A fitted model's guesses (not first-principles results).

Ba2InBi2F in P42/mcm, (201) surface by ML-r2SCAN+rVV10 => γ_surf 0.55 J/m2
a-MgO-ZrO2 (molar ratio 51:49) by ML-r2SCAN with HSE06's shift (remark: a learned potential made the glass; this method failed a lab check) => predicted E_Tauc 5.31 eV
CdGaON in Pca21, Si on Ga's site by ML-r2SCAN with HSE06 band edges (remark: further charges may be stable) => ε(1+/0) − Ev 1.64 eV
tetragonal aurous chloride in I41/amd, point defect Se_Cl by ML-DD-RSH-CAM (remark: further charges may be stable) => acceptor ionization energy (0/1-) 1.68 eV